Compound	Space group	Method	Real part of the dielectric constant at a wavelength of 633 nm
ordered VTe0.5Se1.5	Pm, No. 6	ML-r2SCAN+rVV10	5.2
ordered Sr2.5Ba0.5Ga2	P4/mmm, No. 123	ML-r2SCAN meta-GGA	-9.1
LaRh3Ga3	P21/m, No. 11	ML-r2SCAN meta-GGA	-2.8
Sr2HfSb3	I4/mmm, No. 139	ML-r2SCAN+rVV10	4.7
Ni3Ru2Bi	P4/mmm, No. 123	ML-r2SCAN meta-GGA	-12.2
YPtSnSi	Cmcm	ML-r2SCAN meta-GGA	2.9
HfZr2Ag	P4/mmm, No. 123	ML-r2SCAN meta-GGA	-8.1
La2Cu3Si	Fmmm, No. 69	ML-r2SCAN meta-GGA	-6.7
Fe5Pd4Zn	P4/mmm	ML-r2SCAN meta-GGA	-7.5
Zr3Pt4Ge4	Immm, No. 71	ML-r2SCAN meta-GGA	9.1
La2PtIn	Amm2	ML-r2SCAN meta-GGA	-3.8
La2Zn3Sc3	P4/mmm	ML-r2SCAN meta-GGA	-3.4